Estimated by a model fitted to DFT

ML-HSE06 gives a substitutional strontium impurity at the silicon site paired with a substitutional vanadium impurity at the silicon site in 4H-SiC in P6_3mc a pairing energy (> 0 is attractive) for (Sr_Si–vanadium_Si)^{3-} from Sr_Si^{2-} + vanadium_Si^{-} of -0.67 eV.

ML-estimated HSE06 predicts that a substitutional zirconium impurity at the hafnium site paired with interstitial fluorine (Zr_Hf–F_i) in HfO2 in Pca2_1 has a pairing energy (> 0 is attractive) for neutral defects of 0 eV.

ML-estimated HSE06 predicts that a substitutional germanium impurity at the gallium site paired with a substitutional lutetium impurity at the gallium site (GeGa–LuGa) in beta-Ga2O3 has a pairing energy (> 0 is attractive) for neutral defects of 0.03 eV.